ML estimates:

ML-r²SCAN run on Nb3Ga in P42/n finished: K_0 = 169 GPa
ML-r²SCAN run on BiCr3S6 in P21/m finished: effective mass of a hole (m*_h) = 1.9 m_e